ML estimates for real and hypothetical materials (not simulated directly).

compound & symmetry & theory & ε$_∞$ \\
\hline
BaO$_4$Y & C2/m, #12 & ML-r2SCAN & 3.62 \\